Q: What does ML-r2SCAN give for TiZn2 on AlGaAs2(001)?
A: The interface energy is 0.5 J/m².

Q: What does ML-r2SCAN give for Hf$_5$Sn$_3$ in contact with GaSb(001)?
A: The interface energy is 0.3 J/m².

Task: estimate the ML-r2SCAN result for ZrW$_2$ in contact with Si(001).
Answer: interface energy 0.0 J/m²

Task: estimate the ML-r2SCAN result for WGe$_2$ in contact with BAs(110).
Answer: interface energy 1.6 J/m²

Task: estimate the ML-r2SCAN result for MnSi in contact with c-BN(110).
Answer: interface energy 4.5 J/m²

Task: estimate the ML-r2SCAN result for ZrGe in contact with InGaAs$_2$(001).
Answer: interface energy 0.3 J/m²

Task: estimate the ML-r2SCAN result for CoSi in contact with AlP(001).
Answer: interface energy 1.9 J/m²

Q: What does ML-r2SCAN give for VRh on AlP(001)?
A: The interface energy is 0.4 J/m².